Estimated by a model fitted to DFT

According to ML-r2SCAN, diffusing F interstitials carrying total charge +1 in 3C-SiC has a diffusion barrier of 2.37 eV.